La5Co6Sn10Te4 in P-1 was studied in ML-DFT (r2SCAN), where its visible light transmittance of a 10 nm film equals 23.3 %.
Within ML-r2SCAN shifted to the HSE06 gap, Tl2ZrF6 in #1 is found to have an Abbe coefficient of 34.2.
Zr3Ni3Ge3Pt7 in Pmm2 was studied in ML-DFT (r2SCAN), where its colour parameter L* equals 78.2.
CaMgGe3Pd4Se in F222 was studied in ML-DFT (r2SCAN), where its Im ε_inter at ħω = 1.25 eV equals 23.6.
Ba4NiPd in P21/c was studied in ML-DFT (r2SCAN), where its √⟨v_F²⟩ equals 2.86 ×10⁵ m/s.
Au(001) on a Ta2C(01−11) substrate was studied in ML-r2SCAN+rVV10 (remark: this method failed a lab check), where its wetting angle equals 0 deg.
Within ML-DFT (r2SCAN), Cu4Ir2InSn in #187 is found to have a Poisson coefficient of 0.380.
HfTaCo2 in #63 was studied in ML-DFT (r2SCAN), where its N(EF) equals 0.529 per eV per atom.
Within ML-DFT (r2SCAN), Ca2Bi2NiTi3O12 in P1 is found to have an average elastic wave velocity vm of 3.62 km/s.
VWSn4 in #216 was studied in ML-DFT (r2SCAN), where its spin-orbit-corrected formation energy per atom equals 0.16 eV atom⁻¹.
Within ML-r2SCAN+U shifted to the HSE06 gap, CaSc2FeO6 in #2 is found to have an index of refraction at 589 nm of 2.30.
F-43m Li2AgSb(110) on Cmcm Al2TiO5(023) was studied in ML-r2SCAN+rVV10 with HSE06 band edges, where its conduction band offset (Li2AgSb relative to Al2TiO5) equals 0.48 eV.
Li2HgSnSe4 in #121 was studied in ML-r2SCAN+rVV10, where its conduction-band effective mass parallel to the ab plane equals 0.179 mₑ.
Ag4SiP8 in #88 was studied in ML-DFT (r2SCAN), where its energy spacing of the two uppermost valence bands equals 0.032 eV.
Within ML-DFT (r2SCAN), Y6Sc3In2CN in #6 (remark: probably metallic, and in good metals electrons carry most of the heat) is found to have a κ_min of 0.752 W/(m·K).
SrMnAs in #194 was studied in ML-DFT (r2SCAN), where its electronic DOS at the Fermi energy equals 0.171 per eV per atom.
Within ML-DFT (r2SCAN), HfNb2Dy in #63 is found to have a cohesive energy with SOC of 5.67 eV atom⁻¹.
Within ML-r2SCAN shifted to the HSE06 gap, CaFeAl3O7 in P21 is found to have a birefringence at 589 nm of 0.031.
Within ML-DFT (r2SCAN), BaGa2O4 in #14 is found to have a calculated density of 5.25 g/cm³.
Within ML-DFT (r2SCAN), Hf6CrAl2 in P-62m is found to have an Im ε_inter at ħω = 5 eV of 8.30.
Within ML-r2SCAN+rVV10, Sc3As4IrSe4 in #1 is found to have a B/G of 1.71.
CeY4O6(OH)2Br in Cc was studied in ML-r2SCAN+U, where its average phonon frequency equals 453 cm-1.
Within ML-DFT (r2SCAN), Gd2Ti3Si3O15 in #9 is found to have a maximum phonon frequency of 1096 cm-1.
Within ML-r2SCAN+rVV10, C18H10O4 in #2 is found to have an estimated direct-gap volume deformation potential aV of 1.17 eV.
Ca2LaCu4Ga2 in C2/m was studied in ML-DFT (r2SCAN), where its 700–1350 nm absorption cross section per volume of a sphere in water in the small-particle limit equals 4.83 μm²/μm³.
CeYPaO6 in #44 was studied in ML-DFT (r2SCAN), where its highest e31,f under substrate clamping equals 1.15 C m⁻².
ZrCoAl in #189 was studied in ML-r2SCAN+rVV10, where its total magnetic moment per atom equals 0.001 μB/atom.
Sr2MgPt3O4 in #65 was studied in ML-DFT (r2SCAN), where its minimum principal-axis bare plasma energy ħω_p,min equals 0.66 eV.
RbZn4Sb3 in P32 (at 300 K) was studied in ML-r2SCAN+rVV10, where its κL,c equals 0.58 W/(m·K).
Y6ZnGe2S14 in P3 was studied in ML-DFT (r2SCAN), where its c-axis electron effective mass equals 0.62 mₑ.
Na8Pd4TeS7 in #1 was studied in ML-r2SCAN shifted to the HSE06 gap, where its ideal solar conversion efficiency of a 0.5 micron thick PV cell without phonon-assisted absorption equals 18.8 %.
a-Ca-B-Si (26 at.% B and 8 at.% Si, balance Ca) was studied in ML-DFT (r2SCAN) (remark: a learned potential made the glass), where its mean coordination number equals 11.4.